Estimates, from a fitted model

# ML-estimated highest phonon frequency ω_max [cm⁻¹]; ML-estimated thermal conductivity [W/m·K]; ML-estimated modulus of elasticity [GPa]; ML-estimated melting temperature T_m [K]
AsSi2Au2 is 420, 16, 95, 935
CaMg₀.₈₅Fe₀.₁₅GeO₄ (space group Pnma) is 820, 2.7, 108, 1725
CoEu₂Se₄S₂O₂₀ is 1100, 2.0, 62, 929
CuScRbP₂O₈ is 1200, 2.8, 89, 1511
potassium manganese hydride (K₂MnH₉) is 2000, 2.3, 28.7, 597
BaNa3B5O10 is 1500, 1.9, 60, 1172
tantalum manganese antimonide (TaMnSb) is 250, 12, 156, 1682
SrCaIrCO6 is 1300, 2.4, 101, 1497
La₃Rh₄In₁₃ intermetallic is 200, 21, 104, 1302
LaGa₃Bi₄O₁₂ is 730, 1.2, 103, 1356
lithium indium arsenide (Li₃InAs₂) is 350, 4.5, 79, 1235
Y2PtOs2 is 240, 11, 138, 2019
MnSr₂TeS₆ is 410, 0.9, 49.8, 1104
indium manganese iron oxide (In₂MnFeO₆) is 670, 6.2, 186, 1778
MgTeSr₂O₆ is 790, 3.5, 194, 2179
gallium iron oxide (Ga₁.₈₅Fe₀.₁₅O₃) is 770, 7.3, 212, 1823